Machine-learning estimates, not calculations

Q: What does ML-estimated hybrid DFT (HSE06) give for the Mg_Al–Nᵢ complex in wurtzite AlN in P6₃mc (remark: shallow levels aren't counted)?
A: The (0/1−) thermodynamic transition level above the valence band edge is 2.86 eV.

Task: estimate the surrogate hybrid DFT (HSE06) result for the Feᵢ–Mnᵢ complex in hexagonal BN.
Answer: pairing energy (positive if bound) for (Feᵢ-Mnᵢ)•• formed from Feᵢ• + Mnᵢ• -0.36 eV

Q: What does ML-estimated DFT (r2SCAN) give for Cuᵢ migration in TiO₂ in I4₁/amd (anatase, q=+3)?
A: The migration barrier is 0.97 eV.

Task: estimate the ML-hybrid DFT (HSE06) result for the Hf_Si–Mnᵢ complex in 4H-SiC.
Answer: pairing energy (positive if bound) for EF at midgap 0.52 eV

Q: What does estimated hybrid DFT (HSE06) give for the Al_Ga–Si_N complex in alpha-GaN?
A: The pairing energy (positive if bound) for (Al_Ga-Si_N)× formed from Al_Ga× + Si_N× is -0.16 eV.

Q: What does estimated hybrid DFT (HSE06) give for Cu on Ga's site next to Mg on Ga's site in CuAu-I ordered InGaAs2 in P-4m2 (an ordered alloy)?
A: The pairing energy (positive if bound) for neutral defects is 0.12 eV.

Q: What does surrogate hybrid DFT (HSE06) give for the Nb_Ga–Clᵢ complex in cubic GaP?
A: The pairing energy (positive if bound) for (Nb_Ga-Clᵢ)• formed from Nb_Ga• + Clᵢ× is 0.94 eV.

Task: estimate the estimated hybrid DFT (HSE06) result for Ca on Hf's site next to La on Hf's site in HfO2 in Pca21 (remark: shallow levels aren't counted).
Answer: (1−/3−) thermodynamic transition level above the valence band edge 1.49 eV

Q: What does ML-predicted hybrid DFT (HSE06) give for the K_Hf–Re_Zr complex in HfZrO₄ in Pc (long-range-ordered alloy) (remark: shallow levels aren't counted)?
A: The (2+/0) thermodynamic transition level below the conduction band edge is 4.4 eV.

Q: What does ML-hybrid DFT (HSE06) give for the Cu_Si–Se_Si complex in diamond cubic Si in Fd3̄m (remark: shallow levels aren't counted)?
A: The (1+/0) thermodynamic transition level above the valence band edge is 0.31 eV.

Task: estimate the ML-predicted DFT (r2SCAN) result for C migration by the vacancy mechanism in InP in F-43m (zinc-blende, on P's site, paired with a vacancy of P, charge -2).
Answer: migration barrier 2.08 eV

Task: estimate the estimated hybrid DFT (HSE06) result for the Au_Si–Oᵢ complex in zinc-blende SiGe (long-range-ordered alloy) (remark: shallow levels aren't counted).
Answer: (0/1−) thermodynamic transition level above the valence band edge 0.36 eV

Q: What does surrogate DFT (r2SCAN) give for Reᵢ migration in SrTiO₃ in I4/mcm (tetragonal, q=+2)?
A: The migration barrier is 2.25 eV.

Q: What does ML-estimated hybrid DFT (HSE06) give for the Ba_Si–Crᵢ complex in quartz (SiO₂) in P3₂21?
A: The pairing energy (positive if bound) for (Ba_Si-Crᵢ)•• formed from Ba_Si× + Crᵢ•• is 2.32 eV.

Task: estimate the surrogate DFT (r2SCAN) result for Mnᵢ migration in ZrO₂ in P2₁/c (monoclinic, q=+4).
Answer: migration barrier 2.42 eV

Task: estimate the estimated hybrid DFT (HSE06) result for As migration by the interstitial mechanism in In2O3 in Ia-3 (bixbyite, charge -1).
Answer: migration barrier 1.28 eV

Q: What does ML-predicted hybrid DFT (HSE06) give for the Ti_Si–v_Zr complex in ZrSiO₄ in I4₁/amd (remark: shallow levels aren't counted)?
A: The (4−/5−) thermodynamic transition level above the valence band edge is 6.43 eV.

Task: estimate the ML-estimated DFT (r2SCAN) result for diffusion of selenium-site phosphorus via selenium vacancies in ZnSe in F4̄3m (zinc-blende, q=+1).
Answer: migration barrier 1.65 eV

Task: estimate the ML-predicted hybrid DFT (HSE06) result for the Sn_Ga–Te_O complex in beta-Ga₂O₃.
Answer: pairing energy (positive if bound) for (Sn_Ga-Te_O)••• formed from Sn_Ga• + Te_O•• -0.98 eV

Q: What does surrogate DFT (r2SCAN) give for Pᵢ migration in Y₂O₃ in Ia3̄ (bixbyite, q=+3)?
A: The migration barrier is 1.93 eV.

Q: What does ML-predicted DFT (r2SCAN) give for Crᵢ migration in Si₃N₄ in P6₃/m (β-phase, q=+3)?
A: The migration barrier is 0.51 eV.

Task: estimate the ML-hybrid DFT (HSE06) result for Te on O's site next to a vacancy of Sn in α-SnO in P4/nmm.
Answer: pairing energy (positive if bound) for EF at midgap 1.42 eV

Task: estimate the ML-hybrid DFT (HSE06) result for diffusion of magnesium-site silver via magnesium vacancies in MgO in Fm3̄m (rock-salt, q=-3).
Answer: migration barrier 1.92 eV

Task: estimate the ML-hybrid DFT (HSE06) result for the Hf_Ge–Coᵢ complex in rutile GeO₂ (remark: shallow levels aren't counted).
Answer: (3+/2+) thermodynamic transition level above the valence band edge 0.54 eV